Machine-learning estimates, not calculations

## BaO₂(110) (I4/mmm) with a NbRu(110) (P4/mmm) overlayer
surrogate r²SCAN+rVV10 results
remark: this method failed a lab check: work of separation
work of separation per unit area: 3.86 J m-2

## Bi₂O₂Se(112) (I4/mmm) with a Ca₅P₃O₁₂F(112̄0) (P6₃/m) overlayer
surrogate r²SCAN+rVV10 results
work of separation per unit area: 0.81 J m-2

## R-3c LaCuO3(11-20) on P6/mmm YSi2(10-10)
surrogate r²SCAN+rVV10 results
work of separation per unit area: 3.25 J m-2

## Bi(0001) (R3̄m) with a Pd(100) (Fm3̄m) overlayer
surrogate r²SCAN+rVV10 results
work of separation per unit area: 2.12 J m-2

## RbO(011) (Immm) with a CuAu₃(111) (Pm3̄m) overlayer
surrogate r²SCAN+rVV10 results
remark: this method failed a lab check: work of separation
work of separation per unit area: 0.6 J m-2

## MgO(100) (Fm3̄m) with a SrPd₅(101̄0) (P6/mmm) overlayer
surrogate r²SCAN+rVV10 results
remark: this method failed a lab check: work of separation
work of separation per unit area: 0.98 J m-2

## Sr(111)/IrO₂(101)
surrogate r²SCAN+rVV10 results
remark: this method has passed no lab check, and failed one on pairs that react
interface separation energy: 3.16 J m-2

## PrMg(100) (Pm3̄m) with an Ir(111) (Fm3̄m) overlayer
surrogate r²SCAN+rVV10 results
work of separation per unit area: 4.19 J m-2

## TiIr₃(100) (Pm3̄m) with a TiRe(100) (Pm3̄m) overlayer
surrogate r²SCAN+rVV10 results
work of separation per unit area: 5.68 J m-2

## P4/mbm Ta3B2(110) on Fm-3m CaTe(100)
surrogate r²SCAN+rVV10 results
remark: this method failed a lab check: work of separation
work of separation per unit area: 1.41 J m-2

## Pm-3m Ni3Ge(100) on Fm-3m Rh(111)
surrogate r²SCAN+rVV10 results
work of separation per unit area: 5 J m-2

## Fm-3m Cs2TeCl6(111) on P-3m1 BaMg2Sb2(0001)
surrogate r²SCAN+rVV10 results
work of separation per unit area: 0.29 J m-2

## Fm-3m ThN(111) on Pm-3n Nb3Te(111)
surrogate r²SCAN+rVV10 results
work of separation per unit area: 3.06 J m-2

## MgB₂(0001) (P6/mmm) with a TiSi₂(001) (Fddd) overlayer
surrogate r²SCAN+rVV10 results
work of separation per unit area: 4.43 J m-2

## Fm-3m NdSb(100) on Fm-3m PbTe(110)
surrogate r²SCAN+rVV10 results
remark: this method failed a lab check: work of separation
work of separation per unit area: 0.65 J m-2

## Pm-3m YPt3(100) on I41/amd ScPO4(110)
surrogate r²SCAN+rVV10 results
remark: this method failed a lab check: work of separation
work of separation per unit area: 0.94 J m-2

## HgIn(112̄0) (R3̄m) with a Nb₃Au(100) (Pm3̄n) overlayer
surrogate r²SCAN+rVV10 results
work of separation per unit area: 2.61 J m-2

## CdS(101̄0) (P6₃mc) with a PtSb(101̄1) (P6₃/mmc) overlayer
surrogate r²SCAN+rVV10 results
remark: this method failed a lab check: work of separation
work of separation per unit area: 1.16 J m-2

## BaTiF₆(112̄0) (R3̄m) with a SrCu₂O₂(101) (I4₁/amd) overlayer
surrogate r²SCAN+rVV10 results
work of separation per unit area: 0.61 J m-2

## I41md NbAs(001) on Fm-3m RbI(100)
surrogate r²SCAN+rVV10 results
remark: this method failed a lab check: work of separation
work of separation per unit area: 0.66 J m-2

## WSe₂(0001) (P6₃/mmc) with a CuAl₂(101) (I4/mcm) overlayer
surrogate r²SCAN+rVV10 results
remark: this method failed a lab check: work of separation
work of separation per unit area: 0.37 J m-2

## P-6m2 WC(10-10) on R32 Ni3S2(01-12)
surrogate r²SCAN+rVV10 results
work of separation per unit area: 3.55 J m-2

## Be(0001) on ZnF2(100) (rutile structure)
surrogate r²SCAN+rVV10 results
remark: this method has passed no lab check, and failed one on pairs that react
interface separation energy: 1.34 J m-2

## Fm-3m Ir(111) on I4/mcm W5Si3(101)
surrogate r²SCAN+rVV10 results
work of separation per unit area: 5.34 J m-2

## WC(101̄0) (P6̄m2) with a LaH₂(111) (Fm3̄m) overlayer
surrogate r²SCAN+rVV10 results
work of separation per unit area: 3.25 J m-2

## Pd₂Si(112̄1) (P6̄2m) with a Pb(100) (Fm3̄m) overlayer
surrogate r²SCAN+rVV10 results
work of separation per unit area: 1.61 J m-2

## BaSiF₆(101̄0) (R3̄m) with a Si₂N₂O(110) (Cmc2₁) overlayer
surrogate r²SCAN+rVV10 results
work of separation per unit area: 0.92 J m-2

## R-3m Ba3V2O8(0001) on Cmc21 Ge2ON2(100)
surrogate r²SCAN+rVV10 results
work of separation per unit area: 0.74 J m-2

## P63/mmc Nb2GaC(0001) on F-43m ZnS(100)
surrogate r²SCAN+rVV10 results
remark: this method failed a lab check: work of separation
work of separation per unit area: 2.82 J m-2

## P6/mmm TaB2(10-11) on P6/mmm SrAg5(10-10)
surrogate r²SCAN+rVV10 results
work of separation per unit area: 1.86 J m-2

## Cd(0001)/brookite-type TiO₂(110)
surrogate r²SCAN+rVV10 results
remark: this method failed a lab check: a work of adhesion's change between two substrates
interface separation energy: 0.55 J m-2

## Au(001)/Al₂SiO₅(001)
surrogate r²SCAN+rVV10 results
remark: this method failed a lab check: a work of adhesion's change between two substrates
interface separation energy: 0.68 J m-2